Q: What does ML-r2SCAN + SOC give for C13H11ClN2O3S (P2_1)?
A: The spin splitting of the valence band is 0.01 meV.

Q: What does ML-HSE06 give for CdB3NTe4 (P2)?
A: The αe is 34.2 Å³ per formula unit.

Q: What does ML-r2SCAN shifted to the HSE06 gap give for Cu2Ag2GeF10 (Pna21)?
A: The photovoltaic efficiency limit of a 0.5 μm film from direct optical transitions is 0.9 %.

Q: What does ML-r²SCAN give for lead tetraborate (PbB4O7) (Pmn2_1)?
A: The largest longitudinal piezoelectric modulus d is 2.9 pC/N.